# Approximate values from a learned model for known or invented materials

CaBi2O4 in C2/c, N on O's site, in the growth that favours it most | ML-r²SCAN with HSE06 band edges (remark: further charges may be stable) | defect formation enthalpy with the Fermi energy at midgap 3.3 eV
amorphous Hf53Ni24Al23 oxide | ML-DFT-r2SCAN (remark: a learned potential made the glass) | static relative permittivity εr 16
Sr2ZnB2O6 in Imma | ML-DFT-r2SCAN | G-modulus 45 GPa
monoclinic Rh3Ni2Ga4Zn in C2/m, (001) surface | ML-RPBE | E_ads of OH (RPBE) 0.1 eV
Pd2AlO4 in Fd-3m, neutral O vacancy, O-rich | ML-DFT-r2SCAN | defect formation enthalpy ΔHf 2.5 eV
monoclinic Sr4Ga2Mo2W3O22 in P21/m, O_i | ML-r²SCAN with HSE06 band edges (remark: further charges may be stable) | (0/1+) charge transition level above the VBM 1.5 eV
amorphous N oxynitride with 49% N | ML-r²SCAN+rVV10 (remark: a learned potential made the glass) | tensile modulus 37 GPa
orthorhombic Tl2BaSnTe4 in Ama2 | ML-r²SCAN+rVV10 | bulk modulus B0 22 GPa
La(CN2)F in R3c, (11-20) surface | ML-DFT-r2SCAN | ionization potential (IP) 5.5 eV
crystalline Mo3Pd on top of ZrO2, interfacial oxygen 4.5 nm⁻² | ML-DFT-r2SCAN (remark: a learned potential made the glass) | work of separation W_sep without relaxation 2.9 J m-2
Gd3NbO7 (100) on top of Cs2SnCl6 (110) | ML-r²SCAN+rVV10 with HSE06 band edges (remark: 4f levels left out) | VBO (Gd3NbO7 − Cs2SnCl6) 1.5 eV
cubic PaSe in Pm-3m, (111) surface | ML-r²SCAN+rVV10 | work function 3.6 eV